Estimated by a model fitted to DFT

ML-estimated r2SCAN+rVV10 run on ruthenium aluminide (111) deposited on niobium-tin (100) finished: work of separation = 5.25 J/m²
ML-estimated r2SCAN+rVV10 run on lead sulfide (100) deposited on Sr₃As₄ (110) finished: work of separation = 0.72 J/m²
ML-estimated r2SCAN+rVV10 run on Li(110) on Pd-ended PdCoO2(0001) (delafossite structure) (remark: this method has passed no lab check, and failed one on pairs that react) finished: work of separation = 3.11 J/m²
ML-estimated r2SCAN+rVV10 run on rhodium silicide (110) deposited on gallium arsenide (110) (remark: this method failed a lab check: work of separation) finished: work of separation = 1.26 J/m²
ML-estimated r2SCAN+rVV10 run on LaRh (010) deposited on iridium (110) finished: work of separation = 3.92 J/m²
ML-estimated r2SCAN+rVV10 run on barium indate (100) deposited on lanthanum fluoride selenide (101̄0) finished: work of separation = 1.55 J/m²
ML-estimated r2SCAN+rVV10 run on R3m NiS(02-21) on I4/mmm Na2HgO2(110) (remark: this method failed a lab check: work of separation) finished: work of separation = 0.6 J/m²
ML-estimated r2SCAN+rVV10 run on Ti₅Si₄ (001) deposited on cubic tantalum nitride (100) finished: work of separation = 2.91 J/m²
ML-estimated r2SCAN+rVV10 run on Zr₅Te₄ (100) deposited on cubic gallium nitride (110) (remark: this method failed a lab check: work of separation) finished: work of separation = 0.67 J/m²
ML-estimated r2SCAN+rVV10 run on P6/mmm TaB2(10-12) on R-3m KPrS2(10-14) (remark: this method failed a lab check: work of separation) finished: work of separation = 1.35 J/m²
ML-estimated r2SCAN+rVV10 run on Pm-3n V3Si(110) on P42/mnm SnO2(100) (remark: this method failed a lab check: work of separation) finished: work of separation = 4.74 J/m²
ML-estimated r2SCAN+rVV10 run on InGaAs₂ (100) [zincblende (110)] deposited on NaInSe₂ (112̄0) finished: work of separation = 0.9 J/m²
ML-estimated r2SCAN+rVV10 run on Fm-3m Cu(100) on R-3m RbLaSe2(0001) (remark: this method failed a lab check: work of separation) finished: work of separation = 0.35 J/m²
ML-estimated r2SCAN+rVV10 run on AuSn₄ (110) deposited on calcium chloride (100) (remark: this method failed a lab check: work of separation) finished: work of separation = 0.23 J/m²
ML-estimated r2SCAN+rVV10 run on zinc monoantimonide (100) deposited on sodium chloride (100) finished: work of separation = 0.18 J/m²
ML-estimated r2SCAN+rVV10 run on magnesium fluoride (100) deposited on magnesium silicide (111) finished: work of separation = 0.53 J/m²